Neural-network predictions

formula  symmetry  method  phonon-limited resistivity at 300 K [μΩ cm]
YbIrCu  P63mc  ML-PBEsol with spin–orbit coupling  33.3